crystal  space group  system  theory  remark  result
NiSnTe3  C2/m  -  ML-r²SCAN+rVV10  -  enthalpy of formation -0.14 eV per atom
Rb4Y3LuMg4S12  P-1  -  ML-r²SCAN and r²SCAN+rVV10  -  static εr 10.4
BaMnO(InO3)  Pnma, #62  -  ML-r²SCAN+U and HSE06  -  static εr 16.0
Cd2SnO4  Imma, #74  (1 0 1)-oriented surface  ML-DFT (r2SCAN)  -  γ_surf 1.10 J/m²
Ir  Fm-3m, #225  Ta at infinite dilution  ML-DFT (r2SCAN)  -  solution energy relative to the elemental solute -2.35 eV
B6H10  Cmc21  temperature: 300  ML-r²SCAN+rVV10  -  κL (avg., isotopically pure, 300 K, r2SCAN-BTE) 2.91 W/m·K
ZnSe/ZnSe0.6875Te0.3125 on In0.25Ga0.75P(001)  -  -  ML-HSE06+SOC  this method failed a lab check  valence band lineup (ZnSe measured from ZnSe0.6875Te0.3125) -0.61 eV
Ta8Ir8Cu3Pd3Sn5  R3m, #160  (11-20)-oriented surface  ML-DFT (r2SCAN)  -  γ_surf 1.98 J/m²
Ti4GaP  I4/mcm, #140  (2 1 1)-oriented surface  ML-DFT (r2SCAN)  -  WF 4.01 eV
FrCuPaS3  Cmcm, #63  (1 0 0)-oriented surface, from the bulk band edges  ML-DFT (r2SCAN)  -  valence band maximum below the vacuum level 3.25 eV
β-Ga2O3/β-Al1.25Ga0.75O3 on β-Al1.25In0.25Ga0.5O3(010)  -  -  an ML model of a dielectric-dependent hybrid+SOC  this method failed a lab check  valence band lineup (β-Ga2O3 measured from β-Al1.25Ga0.75O3) 0.07 eV
monolayer HfS2 on Td-WTe2  -  -  ML-r²SCAN+rVV10 with HSE06 band edges  this method failed a lab check  barrier height ΦBn 0.24 eV
MgZn2N2  P-3m1  neutral N vacancy, N-rich  ML-DFT (r2SCAN)  -  E_f 1.14 eV
Sr2ZrF8  I-42m, #121  -  ML-r²SCAN0  -  static εr 8.0
In0.0625Ga0.9375As–Si0.4375Ge0.46875Sn0.09375 heterointerface (substrate: InP(001))  -  -  ML-HSE06+SOC  this method failed a lab check  conduction band lineup (Si0.4375Ge0.46875Sn0.09375 measured from In0.0625Ga0.9375As) 0.04 eV
Ta4NbMo3  Pmmm, #47  -  ML-DFT (r2SCAN)  -  bare plasma frequency ωpl 6.97 eV
β-AlIn0.25Ga0.75O3–β-Al0.75In0.5Ga0.75O3 heterointerface (substrate: β-Ga2O3(−201))  -  -  an ML model of a dielectric-dependent hybrid+SOC  this method failed a lab check  conduction band lineup (β-Al0.75In0.5Ga0.75O3 measured from β-AlIn0.25Ga0.75O3) -0.42 eV
Ra2AsCl  I4_1/amd, #141  -  ML-HSEsol  -  static εr 16.0
CuPtO2  I-4m2, #119  -  ML-r²SCAN+U  -  bulk modulus B0 182 GPa
B-terminated TaB2 (0001) (aluminium diboride structure)/Zr (0001) interface  -  -  ML-r²SCAN+rVV10  this method failed a lab check  W_sep 5.58 J/m²
AcAlN2  P21/c  -  ML-hybrid DFT (HSE06)  -  optical dielectric constant 5.80
Na2CaMg3Y2S8  P1, #1  -  ML-DFT (r2SCAN)  -  static εr 14.8
Ga–Ge–Te–Se glass (14 at.% Ga, 19 at.% Ge, 57 at.% Te and 10 at.% Se)  -  -  ML-r²SCAN+D3  a learned potential made the glass  predicted band gap excluding tail states 1.03 eV
zirconium tungsten silicon oxide glass (W/(Zr+W+Si) = 0.31, Si/(Zr+W+Si) = 0.12)  -  -  ML-r²SCAN+rVV10  a learned potential made the glass  Young's modulus of elasticity 78 GPa